Output of a DFT surrogate (not simulated directly)

When orthorhombic Ca₄Ge₂MgN₆ (Fddd, No. 70) is calculated with ML-r²SCAN, the predicted V(∂Eg^dir/∂V) is -4.61 eV.

When Ca5Nb4S15 (P-3c1) is calculated with ML-r²SCAN, the predicted V(∂Eg^dir/∂V) is 1.52 eV.

When ZnMnSi2O6 (C2/c) is calculated with ML-r²SCAN, the predicted V(∂Eg^dir/∂V) is 1.86 eV.

When BaCaCl4 (Cc) is calculated with ML-r²SCAN+U, the predicted V(∂Eg^dir/∂V) is 0.09 eV.

When Ba2GeTe2F2 (P-4m2) is calculated with ML-r²SCAN+rVV10, the predicted V(∂Eg^dir/∂V) is 1.96 eV.

When Sr8Co2Ru2O13 (C2/m) is calculated with ML-r²SCAN+U, the predicted V(∂Eg^dir/∂V) is 0.22 eV.

We ran ML-r²SCAN+rVV10 on BaCa2In2As4 (C2/m) and found that its predicted V(∂Eg^dir/∂V) is 0.89 eV.

When LiNiAl2O4 (C2/m) is calculated with ML-r²SCAN+U, the predicted V(∂Eg^dir/∂V) is 0.40 eV.

When orthorhombic Cr₃O₁₂P₃Sr (Imma, No. 74) is calculated with ML-r²SCAN+U, the predicted V(∂Eg^dir/∂V) is -0.27 eV.

We ran ML-r²SCAN+U on orthorhombic CrF₇Mo (Cmcm, No. 63) and found that its predicted V(∂Eg^dir/∂V) is -0.25 eV.

We ran ML-r²SCAN+U on Cr2Mo5O13 (P-1) and found that its predicted V(∂Eg^dir/∂V) is 1.01 eV.

We ran ML-r²SCAN+rVV10 on rhombohedral MgSrTe₂ (R3̄m, No. 166) and found that its predicted V(∂Eg^dir/∂V) is 0.99 eV.

When orthorhombic Na₈SSe₇Zn₄ (Ibam, No. 72) is calculated with ML-r²SCAN, the predicted V(∂Eg^dir/∂V) is -2.99 eV.

We ran ML-r²SCAN on BaGe(PO4)2 (C2/c) and found that its predicted V(∂Eg^dir/∂V) is -5.29 eV.

When SrPtO3 (P63mc) is calculated with ML-r²SCAN, the predicted V(∂Eg^dir/∂V) is -0.22 eV.

When rhombohedral In₇O₁₂Y (R3̄, No. 148) is calculated with ML-r²SCAN, the predicted V(∂Eg^dir/∂V) is -6.04 eV.